ZrVSi/GaN(0001) stack by ML-r2SCAN with HSE06 band edges (remark: this method failed a lab check) -> electron injection barrier 0.5 eV
interface of Si0.5625Ge0.3125Sn0.125 with Si grown on Si0.75Ge0.25(001) by ML-HSE06+SOC (remark: this method failed a lab check) -> valence-band edge of Si0.5625Ge0.3125Sn0.125 above that of Si 0.6 eV